Estimated by a model fitted to DFT

We ran ML-hybrid DFT (HSE06) on C on Ti's site next to Ga on Ti's site in rutile TiO2 [P42/mnm] (remark: shallow levels aren't counted) and found that its trap level E_t − E_v (+3/+1) is 0.35 eV.

We ran ML-hybrid DFT (HSE06) on the Sc_{Al}-Ta_{Al} associate in α-Al2O3 (remark: shallow levels aren't counted) and found that its trap level E_t − E_v (-2/-3) is 8.05 eV.

We ran estimated hybrid DFT (HSE06) on the Pd_{Si}-Se_{C} associate in 4H-SiC (remark: shallow levels aren't counted) and found that its trap level E_t − E_v (+2/+1) is 0.2 eV.

When Ti on Ga's site next to interstitial Cu in wurtzite GaN [P63mc] is calculated with ML-predicted hybrid DFT (HSE06) (remark: shallow levels aren't counted), the trap level E_t − E_v (+2/+1) is 2.2 eV.

When B on Si's site next to Cl on O's site in HfSiO4 [I41/amd] is calculated with ML-estimated hybrid DFT (HSE06) (remark: shallow levels aren't counted), the trap level E_t − E_v (0/-2) is 6.79 eV.

We ran ML-hybrid DFT (HSE06) on the Si_{O}-W_{Hf} associate in monoclinic HfO2 (remark: shallow levels aren't counted) and found that its trap level E_t − E_v (0/-1) is 3.64 eV.

When Ga on Al's site next to interstitial O in wurtzite AlN [P63mc] is calculated with surrogate hybrid DFT (HSE06) (remark: shallow levels aren't counted), the trap level E_t − E_v (0/-2) is 3.08 eV.

We ran ML-predicted hybrid DFT (HSE06) on a S-for-F substitution paired with a vanadium interstitial in CaF2 [Fm-3m, No. 225] (remark: shallow levels aren't counted) and found that its trap level E_t − E_v (0/-1) is 8.08 eV.

We ran ML-predicted hybrid DFT (HSE06) on the Cl_{S}-Na_{i} associate in 2H-MoS2 [P63/mmc, No. 194] (remark: shallow levels aren't counted) and found that its trap level E_t − E_v (+1/0) is 1.32 eV.

When the Ca_{Zn}-Fe_{Zn} associate in ZnO is calculated with surrogate hybrid DFT (HSE06) (remark: shallow levels aren't counted), the trap level E_t − E_v (+1/0) is 1.84 eV.

When the As_{O}-As_{Sr} associate in antiferrodistortive SrTiO3 is calculated with ML-predicted hybrid DFT (HSE06) (remark: shallow levels aren't counted), the trap level E_t − E_v (+2/0) is 2.05 eV.

When Na on Ge's site next to Sn on Ge's site in diamond-cubic Ge [Fd-3m] is calculated with ML-estimated hybrid DFT (HSE06) (remark: shallow levels aren't counted), the trap level E_t − E_v (0/-1) is 0.03 eV.

We ran surrogate hybrid DFT (HSE06) on the P_{Si}-Te_{N} associate in β-Si3N4 (remark: shallow levels aren't counted) and found that its trap level E_t − E_v (-2/-4) is 5.6 eV.

When the Fe_{B}-Li_{B} associate in BN [F-43m, No. 216] is calculated with ML-hybrid DFT (HSE06) (remark: shallow levels aren't counted), the trap level E_t − E_v (0/-1) is 1.58 eV.

When the As_{O}-Hf_{Be} associate in wurtzite BeO is calculated with estimated hybrid DFT (HSE06) (remark: shallow levels aren't counted), the trap level E_t − E_v (+1/-1) is 7.29 eV.

When the W_{Zr}-Cl_{i} associate in monoclinic ZrO2 [P21/c, No. 14] is calculated with estimated hybrid DFT (HSE06) (remark: shallow levels aren't counted), the trap level E_t − E_v (-2/-3) is 5.16 eV.

We ran ML-hybrid DFT (HSE06) on La on Ga's site next to Zr on Ga's site in β-Ga2O3 [C2/m] (remark: shallow levels aren't counted) and found that its trap level E_t − E_v (+2/+1) is 0.32 eV.

We ran surrogate hybrid DFT (HSE06) on the N_{O}-P_{O} associate in alpha-quartz SiO2 [P3221, No. 154] (remark: shallow levels aren't counted) and found that its trap level E_t − E_v (+4/+3) is 0.01 eV.

When the S_{P}-Zr_{Ga} associate in GaP is calculated with ML-estimated hybrid DFT (HSE06) (remark: shallow levels aren't counted), the trap level E_t − E_v (+1/0) is 1.57 eV.

When B on Zn's site next to interstitial Li in ZnTe [F-43m] is calculated with surrogate hybrid DFT (HSE06) (remark: shallow levels aren't counted), the trap level E_t − E_v (+2/0) is 1.58 eV.

When the Al_{Ge}-K_{Ge} associate in α-quartz GeO2 [P3121, No. 152] is calculated with ML-hybrid DFT (HSE06) (remark: shallow levels aren't counted), the trap level E_t − E_v (+1/0) is 1.53 eV.

When substitutional Ti paired with a vanadium interstitial in Si is calculated with estimated hybrid DFT (HSE06) (remark: shallow levels aren't counted), the trap level E_t − E_v (+2/+1) is 0.4 eV.

We ran ML-estimated hybrid DFT (HSE06) on the B_{W}-Ga_{Se} associate in 2H-WSe2 (remark: shallow levels aren't counted) and found that its trap level E_t − E_v (+1/0) is 0.04 eV.

When the Mo_{Zr}-Zr_{i} associate in zircon-type ZrSiO4 is calculated with estimated hybrid DFT (HSE06) (remark: shallow levels aren't counted), the trap level E_t − E_v (0/-1) is 5.57 eV.

When the Cl_{As}-Y_{Ga} associate in CuAu-I ordered In0.5Ga0.5As [P-4m2, No. 115] (compositionally ordered alloy) is calculated with surrogate hybrid DFT (HSE06) (remark: shallow levels aren't counted), the trap level E_t − E_v (+2/+1) is 0.48 eV.

We ran surrogate hybrid DFT (HSE06) on the Lu_{Mg}-Ti_{Mg} associate in MgO (remark: shallow levels aren't counted) and found that its trap level E_t − E_v (+2/+1) is 4.36 eV.

We ran surrogate hybrid DFT (HSE06) on the Na_{Ga}-Si_{In} associate in InGaZnO4 [P2/m, No. 10] (compositionally ordered alloy) (remark: shallow levels aren't counted) and found that its trap level E_t − E_v (0/-1) is 0.94 eV.

When the Al_{In}-F_{P} associate in InP is calculated with ML-predicted hybrid DFT (HSE06) (remark: shallow levels aren't counted), the trap level E_t − E_v (+2/0) is 0.94 eV.

We ran ML-estimated hybrid DFT (HSE06) on a Nb-for-La substitution paired with a vanadium interstitial in A-type La2O3 (remark: shallow levels aren't counted) and found that its trap level E_t − E_v (0/-1) is 4.52 eV.

When the Fe_{Hf}-O_{i} associate in ordered Hf0.5Zr0.5O2 [Pc, No. 7] (compositionally ordered alloy) is calculated with surrogate hybrid DFT (HSE06) (remark: shallow levels aren't counted), the trap level E_t − E_v (-3/-4) is 3.45 eV.

We ran surrogate hybrid DFT (HSE06) on the Br_{O}-P_{La} associate in rhombohedral LaAlO3 [R-3c, No. 167] (remark: shallow levels aren't counted) and found that its trap level E_t − E_v (-2/-3) is 5.14 eV.

When the S_{O}-Ti_{Sn} associate in rutile SnO2 [P42/mnm, No. 136] is calculated with ML-estimated hybrid DFT (HSE06) (remark: shallow levels aren't counted), the trap level E_t − E_v (+6/+4) is 0.61 eV.